At the ML-DFT (PBEsol) level, the neutral point defect V_Ag in MgAg3Al3 (space group R-3) (Ag-rich regime) shows an E_f of 0.7 eV.
According to ML-r2SCAN meta-GGA, a neutral Sr vacancy in Sr3GeO (space group Pnma) (Sr-rich) has an E_f of 1.9 eV.